Rough figures, taken from calculations and perturbed at random

| Formula | Space group | Case | Functional | Remark | Result |
|---|---|---|---|---|---|
| AlN | - | C_N-Ca_Al | approximate HSE06 | - | binding energy (positive if they attract) (between neutral defects) 1.09 eV |
| 4H-SiC | P6₃mc | Be_Si-Be_Si | approximate HSE06 | Be_Si–Be_Si(0) may not be converged; Be_Si–Be_Si can rearrange into a lower defect | binding energy (positive if they attract) (Be_Si(0) + Be_Si(0) → Be_Si–Be_Si(0)) 0.46 eV |
| Si2N2O | Cmc21 | F on O's site next to P on Si's site | approximate HSE06 | - | binding energy (positive if they attract) (Fermi level at mid-gap) 1.02 eV |
| cubic Y₂O₃ | Ia3̄ | Ge_Y-N_O | approximate HSE06 | - | binding energy (positive if they attract) (Ge_Y(-1) + N_O(-1) → Ge_Y–N_O(-2)) 0.47 eV |
| α-quartz SiO₂ | - | N_O-S_O | approximate HSE06 | - | binding energy (positive if they attract) (between neutral defects) 0.05 eV |
| CuAu-type InGaAs₂ | - | Si_Ga-V_In, ordered alloy | approximate HSE06 | Si_Ga–v_In(-2) can rearrange into a lower defect; Si_Ga–v_In can rearrange into a lower defect; v_In can rearrange into a lower defect | binding energy (positive if they attract) (Si_Ga(+1) + v_In(-2) + e⁻ → Si_Ga–v_In(-2)) 0.74 eV |
| cubic Sc₂O₃ | Ia3̄ | N_O-V_O | approximate HSE06 | - | binding energy (positive if they attract) (N_O(0) + v_O(+2) → N_O–v_O(+2)) 0.47 eV |
| ZnO | - | Al_Zn-Al_Zn | approximate HSE06 | - | binding energy (positive if they attract) (between neutral defects) -0.9 eV |
| HfZrO4 | Pc | Sr on Hf's site next to Y on Zr's site, an ordered alloy | approximate HSE06 | the host may rearrange around Sr_Hf–Y_Zr(+1); the host may rearrange around Sr_Hf(+2); the host may rearrange around Y_Zr(+1) | binding energy (positive if they attract) (Fermi level at the host's own trapped hole's level) -0.41 eV |
| InGaZnO₄ | P2/m | Mg_Zn-V_In, ordered alloy | approximate HSE06 | Mg_Zn–v_In(-3) can rearrange into a lower defect; Mg_Zn–v_In can rearrange into a lower defect | binding energy (positive if they attract) (Mg_Zn(0) + v_In(-3) → Mg_Zn–v_In(-3)) -0.24 eV |
| alpha-Al₂O₃ | R3̄c | Mg_Al-Zr_Al | approximate HSE06 | - | binding energy (positive if they attract) (between neutral defects) 5.81 eV |
| tetragonal rutile SnO₂ | - | Sb_Sn-V_Sn | approximate HSE06 | Sb_Sn–v_Sn(+1) can rearrange into a lower defect; the host may rearrange around Sb_Sn–v_Sn(+1); Sb_Sn–v_Sn can rearrange into a lower defect; v_Sn(0) can rearrange into a lower defect; the host may rearrange around v_Sn(0); v_Sn can rearrange into a lower defect | binding energy (positive if they attract) (Sb_Sn(+1) + v_Sn(0) → Sb_Sn–v_Sn(+1)) 0.52 eV |
| monoclinic HfO₂ | - | F_O-In_Hf | approximate HSE06 | - | binding energy (positive if they attract) (F_O(-1) + In_Hf(-1) → F_O–In_Hf(-2)) 1.98 eV |
| zincblende ZnS | F4̄3m | Al_Zn-Al_Zn | approximate HSE06 | - | binding energy (positive if they attract) (Fermi level at the conduction band's bottom) 0.36 eV |
| ZnTe | - | Al_Zn-V_Zn | approximate HSE06 | - | binding energy (positive if they attract) (Al_Zn(+1) + v_Zn(-2) → Al_Zn–v_Zn(-1)) 0.8 eV |
| monoclinic ZrO₂ | - | Al_Zr-Fᵢ | approximate HSE06 | Al_Zr–F_i(0) can rearrange into a lower defect; Al_Zr–F_i can rearrange into a lower defect; the host may rearrange around F_i(0); F_i can rearrange into a lower defect | binding energy (positive if they attract) (Al_Zr(0) + F_i(0) → Al_Zr–F_i(0)) 2.04 eV |